Surrogate-model predictions for possibly hypothetical materials

| crystal | symmetry | theory | estimated electronic band gap [eV] |
|---|---|---|---|
| orthorhombic ordered Mg₁.₅Zn₀.₅Sn | Ibam, No. 72 | ML-HSE06 hybrid DFT | 0.00 |